formula, theory, remark, mass density (ρ) [g/cm3]
melt-quenched amorphous Fe76Co12B12, ML-r2SCAN meta-GGA, a learned potential made the glass, 7.60
"glassy HfO2-Ta2O5-SiO2 (26.6 mol% Ta2O5 and 16.5 mol% SiO2, balance HfO2)", ML-r²SCAN+rVV10, a learned potential made the glass, 7.67